Crystal  Symmetry  Method  Remark  Result
RbNbSeBr₄  C2, #5  ML-DD-RSH-CAM with spin-orbit coupling  -  estimated E_g 3.07 eV
amorphous Sn43Fe23Si20Ti14 oxide  -  ML-r2SCAN+rVV10  a learned potential made the glass  formation energy -2.26 eV atom⁻¹
NdAlO3  Pnma  ML-r2SCAN, quasi-harmonic to first order  -  r²SCAN orientation-averaged coefficient of linear thermal expansion at room temperature 7.4 ppm/K
PbTe (111) on top of BeTe (110)  -  ML-r2SCAN+rVV10  this method failed a lab check  ideal work of separation 0.20 J m⁻²